formula	symmetry	system	theory	remark	defect formation energy E^f for a mid-gap Fermi level [eV]
AgAl2AsSe2	I-4m2	Mg on Al's site, in the growth that favours it most	ML-r²SCAN+rVV10 with HSE06 band edges	further charges may be stable	0.64
Ca3GePbS5	P-1, triclinic	point defect S(i), at the chemical potential limit most favorable to the defect	ML-r²SCAN+rVV10 with HSE06 band edges	further charges may be stable	1.24